crystal & space group & theory & average electron effective mass [m0] \\
\hline
C$_{15}$H$_{11}$N$_{3}$O$_{4}$S & P2$_{1}$, No. 4 & ML-r2SCAN+rVV10 & 9.3 \\
Ba12HfO8(O2)6 & Cc & ML-DFT (r2SCAN) & 1.86 \\